These calculated values have been blurred a little, so none is exact

One Ta atom in place of a host Zr atom immediately neighbouring an extra H atom between lattice sites in monoclinic ZrO2 (P21/c) was studied in approximate HSE06, where its +2/0 thermodynamic level (from VBM) equals 3.9 eV.
Within approximate HSE06, one La atom in place of a host Zr atom immediately neighbouring Al on the Hf sublattice in Hf0.5Zr0.5O2 in hafnia's polar orthorhombic form, with Hf and Zr in alternate (001) planes (remark: Al_Hf–La_Zr(0) can rearrange into a lower defect; the host may rearrange around Al_Hf–La_Zr(0); Al_Hf–La_Zr can rearrange into a lower defect) is found to have a transition level above valence band (0/-2) of 1.29 eV.